Values estimated by a neural network for possibly hypothetical materials

1. Si0.8Ti0.2O2/InAlAs2: ML-r2SCAN with hybrid band edges (remark: a learned potential made the glass; this method failed a lab check) electron barrier 1.95 eV
2. In0.6Y0.4O1.6/single-layer tungsten diselenide: ML-r2SCAN with hybrid band edges (remark: a learned potential made the glass; this method failed a lab check) electron barrier -0.13 eV
3. La0.6Nb0.4O1.9/gallium nitride: ML-r2SCAN with hybrid band edges (remark: a learned potential made the glass; this method failed a lab check) electron barrier 1.49 eV
4. Al2Sn2O7/4H-SiC: ML-r2SCAN with hybrid band edges (remark: a learned potential made the glass; this method failed a lab check) electron barrier -1.23 eV
5. Y0.9La0.1O1.29N0.14/single-layer tungsten diselenide: ML-r2SCAN with hybrid band edges (remark: a learned potential made the glass; this method failed a lab check) electron barrier 2.65 eV
6. Pr0.7Al0.3O1.29N0.14/gallium arsenide: ML-r2SCAN with hybrid band edges (remark: a learned potential made the glass; this method failed a lab check; 4f levels left out) electron barrier 1.83 eV
7. La0.7Er0.3O1.5/single-layer tungsten disulfide: ML-r2SCAN with hybrid band edges (remark: a learned potential made the glass; this method failed a lab check; 4f levels left out) electron barrier 3.38 eV
8. HfO1.22N0.52/silicon: ML-r2SCAN with hybrid band edges (remark: a learned potential made the glass; this method failed a lab check) electron barrier 1.00 eV
9. amorphous Al0.6Zr0.4O1.46N0.16 on GaAs: ML-r2SCAN with hybrid band edges (remark: a learned potential made the glass; this method failed a lab check) electron barrier 1.80 eV
10. Fe0.8Si0.2O1.6/Si3Ge: ML-r2SCAN with hybrid band edges (remark: a learned potential made the glass; this method failed a lab check) electron barrier 1.02 eV
11. amorphous Lu0.9Si0.1O1.55 on Si: ML-r2SCAN with hybrid band edges (remark: a learned potential made the glass; this method failed a lab check) electron barrier 1.80 eV
12. amorphous La0.8Hf0.2O1.6 on GaAs: ML-r2SCAN with hybrid band edges (remark: a learned potential made the glass; this method failed a lab check) electron barrier 2.04 eV
13. Hf0.5Sc0.5O1.27N0.32/4H-SiC: ML-r2SCAN with hybrid band edges (remark: a learned potential made the glass; this method failed a lab check) electron barrier 0.28 eV
14. Ga0.6B0.4O1.5/gallium nitride: ML-r2SCAN with hybrid band edges (remark: a learned potential made the glass; this method failed a lab check) electron barrier 1.63 eV
15. amorphous Zr0.7Sn0.3O2 on monolayer WSe2: ML-r2SCAN with hybrid band edges (remark: a learned potential made the glass; this method failed a lab check) electron barrier 0.21 eV
16. Be0.7Y0.3O1.15/4H-SiC: ML-r2SCAN with hybrid band edges (remark: a learned potential made the glass; this method failed a lab check) electron barrier 1.20 eV
17. Be2Y2O5/gallium nitride: ML-r2SCAN with hybrid band edges (remark: a learned potential made the glass; this method failed a lab check) electron barrier 1.93 eV
18. boron oxide/gallium nitride: ML-r2SCAN with hybrid band edges (remark: a learned potential made the glass; this method failed a lab check) electron barrier 4.70 eV
19. niobium pentoxide/InGaAs2: ML-r2SCAN with hybrid band edges (remark: a learned potential made the glass; this method failed a lab check) electron barrier 1.40 eV
20. Ti0.6Be0.4O1.37N0.15/single-layer tungsten diselenide: ML-r2SCAN with hybrid band edges (remark: a learned potential made the glass; this method failed a lab check) electron barrier 0.08 eV
21. amorphous B0.5Si0.5O0.7N0.7 on GaN: ML-r2SCAN with hybrid band edges (remark: a learned potential made the glass; this method failed a lab check) electron barrier 3.64 eV
22. Si0.7Al0.3O1.13N0.48/germanium: ML-r2SCAN with hybrid band edges (remark: a learned potential made the glass; this method failed a lab check) electron barrier 3.58 eV
23. Mg2Y2O5/indium phosphide: ML-r2SCAN with hybrid band edges (remark: a learned potential made the glass; this method failed a lab check) electron barrier 2.29 eV
24. TiO1.71N0.19/silicon: ML-r2SCAN with hybrid band edges (remark: a learned potential made the glass; this method failed a lab check) electron barrier -0.06 eV
25. amorphous Be0.6Zr0.4O1.4 on Ge: ML-r2SCAN with hybrid band edges (remark: a learned potential made the glass; this method failed a lab check) electron barrier 2.80 eV
26. GaAlO3/4H-SiC: ML-r2SCAN with hybrid band edges (remark: a learned potential made the glass; this method failed a lab check) electron barrier -0.27 eV
27. amorphous Ta0.8Y0.2O1.97N0.22 on 4H-SiC: ML-r2SCAN with hybrid band edges (remark: a learned potential made the glass; this method failed a lab check) electron barrier 0.08 eV
28. amorphous In0.7B0.3O1.09N0.27 on Ge: ML-r2SCAN with hybrid band edges (remark: a learned potential made the glass; this method failed a lab check) electron barrier -0.05 eV
29. amorphous Si0.5Ta0.5O1.37N0.59 on 4H-SiC: ML-r2SCAN with hybrid band edges (remark: a learned potential made the glass; this method failed a lab check) electron barrier 0.53 eV
30. GeTiO4/indium phosphide: ML-r2SCAN with hybrid band edges (remark: a learned potential made the glass; this method failed a lab check) electron barrier 1.84 eV
31. Zr0.9Ba0.1O1.9/InGaSb2: ML-r2SCAN with hybrid band edges (remark: a learned potential made the glass; this method failed a lab check) electron barrier 2.54 eV
32. Ti0.7Ge0.3O2/gallium nitride: ML-r2SCAN with hybrid band edges (remark: a learned potential made the glass; this method failed a lab check) electron barrier 1.05 eV